Estimated by a model fitted to DFT

compound; theory; remark; work of separation [J/m²]
Pm-3m TbMg(100) with a P4/mbm Nb3Si2(111) overlayer; estimated r2SCAN+rVV10; -; 2.9
P63/mmc Os(10-11) with a Pmmn Cu3Al(100) overlayer; estimated r2SCAN+rVV10; -; 4.6
P63mc ZnO(0001)A with a P63/mmc Zr3Al3C5(0001) overlayer; estimated r2SCAN+rVV10; this method failed a lab check: work of separation; 4.7
TiAl(101) on V-ended V3Si(111) (A15 structure); estimated r2SCAN+rVV10; this method has passed no lab check, and failed one on pairs that react; 3.7